Surrogate-model predictions for possibly hypothetical materials.

Calculations on hydrogen at an interstitial site in post-aragonite barium carbonate (in the growth limit that most favours this defect) with ML-r2SCAN with HSE06 band edges (remark: further charges may be stable) yield a formation energy with the Fermi level at midgap of 1.92 eV.
With ML-hybrid DFT (HSE06), we obtain for C$_{26}$H$_{18}$Br$_{2}$S$_{2}$Ir (P$\bar{1}$) a predicted bandgap of 1.53 eV.
With ML-r2SCAN with HSE06's shift, we obtain for Hf–La–O–N glass (28.9 at.% Hf, 7.7 at.% La, 51.3 at.% O and 12 at.% N) (remark: a learned potential made the glass; this method failed a lab check) a predicted Tauc gap of 3.93 eV.
Calculations on SiSe glass (atomic ratio Si:Se = 29:71) with ML-hybrid DFT (HSE06) (remark: a learned potential made the glass) yield a predicted E$_{gap}$ (excl. tail states) of 2.92 eV.
With ML-r2SCAN+rVV10, we obtain for Cs3Ca2Br4Cl3 (Immm) an average electron effective mass of 0.44 m_0.
Calculations on Ge$_{22.7}$B$_{12.8}$O$_{64.5}$ glass with ML-r2SCAN+rVV10 (remark: a learned potential made the glass) yield an elastic modulus of 38.1 GPa.
With an ML model of a dielectric-dependent hybrid+SOC, we obtain for the β-Al$_{0.5}$In$_{0.25}$Ga$_{1.25}$O$_{3}$–β-(Al$_{x}$Ga$_{1-x}$)$_{2}$O$_{3}$ (x = 0.375) heterointerface grown on β-Al$_{0.25}$Ga$_{1.75}$O$_{3}$($\bar{2}$01) (remark: this method failed a lab check) a VBO (β-Al$_{0.5}$In$_{0.25}$Ga$_{1.25}$O$_{3}$ − β-Al$_{0.75}$Ga$_{1.25}$O$_{3}$) of 0.28 eV.
With ML-r2SCAN+rVV10 with HSE06 band edges, we obtain for the BaCu$_{2}$Se$_{2}$(101)/tetragonal zirconia(101) interface a VBO (BaCu$_{2}$Se$_{2}$ − ZrO$_{2}$) of 3.64 eV.
With ML-DFT (r2SCAN), we obtain for Sr2Ca5Mg3Al3 (C2) a predicted bandgap of 0.00 eV.
Calculations on CCr$_{2}$MgO$_{6}$ (R3) with ML-DFT (r2SCAN) yield a low-frequency dielectric constant of 10.7.
Calculations on the (31-1) surface of V2Ta2C3 (C2/m) with ML-DFT (r2SCAN) yield a DFT-r2SCAN adsorption energy of atomic nitrogen of -1.98 eV.
With ML-r2SCAN+U, we obtain for a neutral missing iridium atom in IrMgO$_{3}$ (Pnma) (Ir-rich) a formation energy of 1.89 eV.
Calculations on N$_{2}$Si$_{3}$Y$_{7}$ (Cmmm) with ML-DFT (r2SCAN) yield an unscreened plasma frequency of 2.56 eV.
Calculations on LiSbO2 (C2/c) with ML-DFT (r2SCAN) yield a formation enthalpy of -1.70 eV per atom.
Calculations on AlAuCuGa$_{2}$Sc (P1) with ML-DFT (r2SCAN) yield an unscreened plasma frequency of 4.09 eV.
Calculations on BaCdFN (P4/nmm) with ML-r2SCAN+rVV10 yield a B$_{0}$ of 76 GPa.